Estimated by a model fitted to DFT

diamond cubic Si [Fd-3m, #227], S_Si-Li_i associate | estimated HSE06 | E_bind ((S_Si–Li_i)[2+] from S_Si[+] + Li_i[+], positive means attraction) -0.16 eV
rhombohedral YOF [R-3m, #166], vacancy-assisted diffusion of substitutional arsenic on yttrium sites, -1 charge state | ML-predicted r²SCAN | migration barrier 3.23 eV
ordered Hf0.5Zr0.5O2 [Pc, #7], C_O-Ti_Zr associate, an ordered alloy | surrogate HSE06 | E_bind (Fermi energy at mid-gap, positive means attraction) 1.4 eV
m-ZrO2, As_O-Ni_i associate | ML-HSE06 | E_bind (neutral pair from neutral constituents, positive means attraction) 1.77 eV
zinc-blende ZnSe, Mo_Zn-V_Zn associate | ML-estimated HSE06 | E_bind ((Mo_Zn–V_Zn)[2+] from Mo_Zn[2+] + V_Zn[0], positive means attraction) 0.34 eV
Cu2O [Pn-3m, #224], Ca_Cu-Ni_Cu associate | estimated HSE06 | E_bind ((Ca_Cu–Ni_Cu)[+] from Ca_Cu[+] + Ni_Cu[0], positive means attraction) 0.18 eV
hexagonal BN, Cd_B-V_N associate | ML-estimated HSE06 (remark: shallow levels aren't counted) | (0/+) charge transition level above the VBM 0.81 eV
alpha-quartz GeO2 [P3121, #152], C_Ge-Te_O associate | surrogate HSE06 (remark: shallow levels aren't counted) | (2+/3+) charge transition level above the VBM 0.61 eV
2H-MoS2, B_Mo-Cu_i associate | estimated HSE06 | E_bind (Fermi energy at mid-gap, positive means attraction) 1.6 eV
diamond-cubic C [Fd-3m, #227], vacancy-assisted diffusion of substitutional manganese on carbon sites, neutral | ML-estimated r²SCAN | migration barrier 7.52 eV
zinc-blende ZnTe [F-43m, #216], vacancy-assisted diffusion of substitutional carbon on tellurium sites, neutral | surrogate r²SCAN | migration barrier 1.93 eV
zinc-blende Si0.5Ge0.5, As_Ge-As_Si associate, an ordered alloy | surrogate HSE06 (remark: shallow levels aren't counted) | (0/+) charge transition level below the CBM 0.44 eV
zinc-blende GaSb [F-43m, #216], interstitial fluorine diffusion, -1 charge state | estimated HSE06 | migration barrier 0.89 eV
monoclinic HfO2, Ag_Hf-Si_Hf associate | estimated HSE06 | E_bind ((Ag_Hf–Si_Hf)[3-] from Ag_Hf[3-] + Si_Hf[0], positive means attraction) 0.99 eV
cubic Sc2O3 [Ia-3, #206], C_O-C_i associate | estimated HSE06 | E_bind ((C_O–C_i)[4-] from C_O[2-] + C_i[2-], positive means attraction) -0.56 eV
β-Si3N4 [P63/m, #176], interstitial beryllium diffusion, neutral | ML-r²SCAN | migration barrier 0.62 eV
diamond-cubic Ge [Fd-3m, #227], vacancy-assisted diffusion of substitutional calcium on germanium sites, +2 charge state | ML-estimated HSE06 | migration barrier 1.63 eV
B4 ZnO, Sc_Zn-Li_i associate | ML-predicted HSE06 | E_bind (neutral pair from neutral constituents, positive means attraction) -0.5 eV
fluorite-type CaF2 [Fm-3m, #225], interstitial chromium diffusion, +1 charge state | ML-predicted r²SCAN | migration barrier 1.81 eV
TiN [Fm-3m], Te migration by the vacancy mechanism, rock-salt, on N's site, paired with a vacancy of N | ML-r²SCAN | migration barrier 3.93 eV
zinc-blende GaAs, N_i-Ni_i associate | estimated HSE06 | E_bind (neutral pair from neutral constituents, positive means attraction) 0.62 eV
2H-AlN, Br_N-Sn_Al associate | ML-estimated HSE06 | E_bind (neutral pair from neutral constituents, positive means attraction) 1.59 eV
wurtzite BeO [P63mc, #186], interstitial molybdenum diffusion, +2 charge state | estimated HSE06 | migration barrier 2.17 eV
cubic Y2O3, C_Y-Zr_Y associate | estimated HSE06 | E_bind ((C_Y–Zr_Y)[0] from C_Y[-] + Zr_Y[+], positive means attraction) 0.85 eV